CaSiO3 [C2/c], K on Ca's site, in the growth that favours it most | ML-r2SCAN with HSE06 band edges (remark: further charges may be stable) | formation energy with Fermi level in mid gap 0.29 eV